## amorphous Ta51In34Ag15 oxide
ML-r2SCAN+rVV10 results
remark: a learned potential made the glass
formation energy per atom (E_form): -2.49 eV atom⁻¹

## amorphous Al₃₆.₄Ga₃.₆O₆₀
ML-r2SCAN+rVV10 results
remark: a learned potential made the glass
formation energy per atom (E_form): -3.11 eV atom⁻¹

## amorphous tungsten-tantalum-boron (68 at.% W, 9 at.% Ta and 23 at.% B)
ML-r2SCAN results
remark: a learned potential made the glass
formation energy per atom (E_form): 0.13 eV atom⁻¹

## amorphous Fe76Co17P7
ML-r2SCAN results
remark: a learned potential made the glass
formation energy per atom (E_form): 0.02 eV atom⁻¹

## amorphous Si43La40Ni17 oxide
ML-r2SCAN+rVV10 results
remark: a learned potential made the glass
formation energy per atom (E_form): -3.23 eV atom⁻¹

## amorphous Ge₁₈.₅In₁₇.₈O₆₃.₇
ML-r2SCAN+rVV10 results
remark: a learned potential made the glass
formation energy per atom (E_form): -1.76 eV atom⁻¹

## amorphous SiBC:H (8 at.% Si, 23 at.% B, 43 at.% C and 26 at.% H, ρ = 2.388 g/cm³)
ML-r2SCAN+rVV10 results
remark: a learned potential made the glass
formation energy per atom (E_form): 0.25 eV atom⁻¹

## amorphous Fe₂SiB
ML-r2SCAN results
remark: a learned potential made the glass
formation energy per atom (E_form): -0.02 eV atom⁻¹

## amorphous Si₃₅.₁Zr₂.₂O₃₈.₉N₂₃.₈
ML-r2SCAN+rVV10 results
remark: a learned potential made the glass
formation energy per atom (E_form): -2.17 eV atom⁻¹

## amorphous Ca43Si35Hf22 oxide
ML-r2SCAN+rVV10 results
remark: a learned potential made the glass
formation energy per atom (E_form): -3.34 eV atom⁻¹

## amorphous tantalum-arsenic-antimony (38 at.% Ta, 47 at.% As and 15 at.% Sb)
ML-r2SCAN+rVV10 results
remark: a learned potential made the glass
formation energy per atom (E_form): -0.22 eV atom⁻¹

## amorphous Zr₂₅.₃Si₈O₆₆.₇
ML-r2SCAN+rVV10 results
remark: a learned potential made the glass
formation energy per atom (E_form): -3.48 eV atom⁻¹

## amorphous Si₂₂.₆P₉.₆B₆.₁O₂₈.₄N₃₃.₃
ML-r2SCAN+rVV10 results
remark: a learned potential made the glass
formation energy per atom (E_form): -1.68 eV atom⁻¹

## amorphous Zr₂₈.₆Nb₇.₅Ba₁.₅O₃₁.₈N₃₀.₅
ML-r2SCAN+rVV10 results
remark: a learned potential made the glass
formation energy per atom (E_form): -2.53 eV atom⁻¹

## amorphous Si59La17P15B9 oxide
ML-r2SCAN+rVV10 results
remark: a learned potential made the glass
formation energy per atom (E_form): -2.99 eV atom⁻¹

## amorphous C53H33Si14 at 2.283 g/cm³
ML-r2SCAN+rVV10 results
remark: a learned potential made the glass
formation energy per atom (E_form): 0.25 eV atom⁻¹